P41212 SiO2(100) on Fd-3m MgRh2O4(110), fit 2 by ML-r2SCAN+rVV10 with HSE06 band edges → VBO (SiO₂ − MgRh₂O₄) -2.46 eV
cubic Ag(100)/tetragonal AcOBr(001) contact by ML-r2SCAN+rVV10 with HSE06 band edges (remark: this method failed a lab check) → Schottky barrier to the conduction band 1.40 eV
(SeH4)2HAsO4 (P21/c) by ML-HSE06 → predicted energy gap 4.33 eV
Ag2CdSnSe2S2 (Fmm2), Ca on Cd's site, in the growth that favours it most by ML-r2SCAN+rVV10 with HSE06 band edges (remark: further charges may be stable) → formation energy with the Fermi level at midgap 0.75 eV